crystal; functional; remark; Schottky barrier height for electrons [eV]
TiC on AlN(10-10); ML-r²SCAN with HSE06 band edges; this method failed a lab check; 2.26
YIn3 deposited on GaAs(001); ML-r²SCAN with HSE06 band edges; this method failed a lab check; 0.27
TiCu2Al on ZnO(000-1); ML-r²SCAN with HSE06 band edges; this method failed a lab check; 0.21
FeGe deposited on O-terminated diamond(111); ML-r²SCAN with HSE06 band edges; this method failed a lab check; 3.84
Hf5Si3 deposited on ZnSe(001); ML-r²SCAN with HSE06 band edges; this method failed a lab check; 0.90
Ti3SiC2 deposited on BAs(001); ML-r²SCAN with HSE06 band edges; this method failed a lab check; 1.05
La5Si3 deposited on AlN(0001); ML-r²SCAN with HSE06 band edges; this method failed a lab check; 2.08
Ti3Cu4 deposited on 6H-SiC(000-1); ML-r²SCAN with HSE06 band edges; this method failed a lab check; 0.88
HfNi2Si2 deposited on Ge(111); ML-r²SCAN with HSE06 band edges; this method failed a lab check; 0.61
YGe deposited on Cd2SeTe(001); ML-r²SCAN with HSE06 band edges; this method failed a lab check; -0.21
MgB2 deposited on AlGaN2(000-1); ML-r²SCAN with HSE06 band edges; this method failed a lab check; 1.11
Rh2Sb deposited on AlN(000-1); ML-r²SCAN with HSE06 band edges; this method failed a lab check; 3.46